AlTaB4 (Immm); ML-r²SCAN; predicted E_gap 0.00 eV